Properties predicted by machine learning for known or invented materials:

Task: estimate the ML-r2SCAN result for AgMgPS4 in #82 (T = 300 K).
Answer: median free path (heat carriers) 31.5 nm

Q: What does ML-r2SCAN+rVV10 give for Cs3Lu2Br9 in #167 (T = 300 K)?
A: The median free path (heat carriers) is 6.8 nm.

Q: What does ML-r2SCAN give for CaMgSn2O6 in #15 (T = 300 K)?
A: The median free path (heat carriers) is 30.1 nm.

Task: estimate the ML-r2SCAN result for ordered NaTa0.125Nb0.875O3 in #146 (T = 300 K).
Answer: median free path (heat carriers) 11.3 nm

Q: What does ML-r2SCAN give for HoSF in #62 (T = 300 K)?
A: The median free path (heat carriers) is 28.9 nm.

Q: What does ML-r2SCAN give for Pr2HfS5 in #62 (T = 300 K)?
A: The median free path (heat carriers) is 39 nm.

Q: What does ML-r2SCAN+U give for CoCuP2O7 in #1 (T = 300 K)?
A: The median free path (heat carriers) is 5.5 nm.

Q: What does ML-r2SCAN+rVV10 give for Ba2SrBeSb2O in #71 (T = 300 K)?
A: The median free path (heat carriers) is 24.3 nm.

Q: What does ML-r2SCAN+rVV10 give for Fr2LiVS4 in #2 (T = 300 K)?
A: The median free path (heat carriers) is 12.1 nm.

Task: estimate the ML-r2SCAN+U result for MgMnC2O6 in C2/c (at 300 K).
Answer: median free path (heat carriers) 17.6 nm

Q: What does ML-r2SCAN give for CaAg2Nb4O12 in #2 (T = 300 K)?
A: The median free path (heat carriers) is 3.22 nm.

Q: What does ML-r2SCAN give for PrY3V4O16 in C222 (at 300 K)?
A: The median free path (heat carriers) is 31.9 nm.

Task: estimate the ML-r2SCAN result for CsHoMo2O8 in #13 (T = 300 K).
Answer: median free path (heat carriers) 2.71 nm

Task: estimate the ML-r2SCAN result for AgZn2AlS4 in #82 (T = 300 K).
Answer: median free path (heat carriers) 118 nm

Task: estimate the ML-r2SCAN result for Rb2Si4O9 in #176 (T = 300 K).
Answer: median free path (heat carriers) 22.6 nm

Task: estimate the ML-r2SCAN result for Ca2Mg2As2O in #12 (T = 300 K).
Answer: median free path (heat carriers) 19.3 nm

Task: estimate the ML-r2SCAN result for Li6Dy2SiTe4O20 in R-3m (at 300 K).
Answer: median free path (heat carriers) 41 nm

Q: What does ML-r2SCAN give for Na2Cu2O3 in #141 (T = 300 K)?
A: The median free path (heat carriers) is 20.0 nm.

Task: estimate the ML-r2SCAN+U result for Y3Ti3InCO12 in #4 (T = 300 K).
Answer: median free path (heat carriers) 25.6 nm

Task: estimate the ML-r2SCAN result for KCdZn2(BO3)2Br in P-31c (at 300 K).
Answer: median free path (heat carriers) 11.1 nm

Q: What does ML-r2SCAN give for Ra2InO3Cl in #129 (T = 300 K)?
A: The median free path (heat carriers) is 15.4 nm.

Q: What does ML-r2SCAN give for Sr2Ca(BO3)2 in #12 (T = 300 K)?
A: The median free path (heat carriers) is 13.6 nm.

Q: What does ML-r2SCAN give for BaTiWO6 in #163 (T = 300 K)?
A: The median free path (heat carriers) is 10.5 nm.

Task: estimate the ML-r2SCAN result for ordered MgScAl0.5In0.5S4 in #12 (T = 300 K).
Answer: median free path (heat carriers) 93 nm

Task: estimate the ML-r2SCAN+rVV10 result for Tl2CdGeSe4 in #149 (T = 300 K).
Answer: median free path (heat carriers) 3.46 nm

Q: What does ML-r2SCAN give for Ca2SiO4 in C2 (at 300 K)?
A: The median free path (heat carriers) is 13.9 nm.

Task: estimate the ML-r2SCAN+rVV10 result for Ba3GaS4Cl in #151 (T = 300 K).
Answer: median free path (heat carriers) 21.3 nm

Task: estimate the ML-r2SCAN result for BaTh3O4F6 in Fm-3m (at 300 K).
Answer: median free path (heat carriers) 31.5 nm

Q: What does ML-r2SCAN give for TlCuSr2O4 in P-6m2 (at 300 K)?
A: The median free path (heat carriers) is 45 nm.

Task: estimate the ML-r2SCAN result for La3(BO3)Se3 in #2 (T = 300 K).
Answer: median free path (heat carriers) 23.5 nm

Q: What does ML-r2SCAN give for CaMg(NO4)F in #15 (T = 300 K)?
A: The median free path (heat carriers) is 2.05 nm.

Q: What does ML-r2SCAN+rVV10 give for K2InP2S7 in #12 (T = 300 K)?
A: The median free path (heat carriers) is 8.6 nm.